Hf2Pt (space group P6/mmm)
functional: ML-r2SCAN meta-GGA
states at the Fermi level: 0.81 per eV per atom

Cu4La5Te (space group C2/m)
functional: ML-r²SCAN+rVV10
states at the Fermi level: 0.81 per eV per atom

La2Sc2SnGeSe2 (space group Amm2)
functional: ML-r2SCAN meta-GGA
states at the Fermi level: 0.342 per eV per atom

Ca3Ni2Sb4 (space group C2/m)
functional: ML-r²SCAN+rVV10
states at the Fermi level: 0.414 per eV per atom